Predictions of a model fitted to DFT for possibly hypothetical materials (not calculations):

## monolayer GaTe on a Sc(0001) electrode
ML-r2SCAN+rVV10 results
unrelaxed work of separation W_sep: 2.90 J/m^2

## monolayer SnS on a Tl(0001) electrode
ML-r2SCAN+rVV10 results
unrelaxed work of separation W_sep: 0.49 J/m^2